Estimated by a model fitted to DFT

AlN, (Y_Al + O_N) complex
functional: ML-estimated hybrid DFT (HSE06)
pairing energy for neutral pair from neutral constituents (> 0 is attractive): 0.92 eV

ZnO, (C_Zn + Be_Zn) complex
functional: estimated hybrid DFT (HSE06)
pairing energy for Be_Zn[0] + C_Zn[2+] → (Be_Zn–C_Zn)[2+] (> 0 is attractive): 0.46 eV

low quartz (SiO2), (Fe_i + Na_Si) complex
functional: surrogate hybrid DFT (HSE06)
pairing energy for Fermi energy at the conduction band edge (> 0 is attractive): 0.89 eV

hexagonal La2O3 (space group P-3m1), (Na_La + N_O) complex
functional: estimated hybrid DFT (HSE06)
pairing energy for neutral pair from neutral constituents (> 0 is attractive): 2.78 eV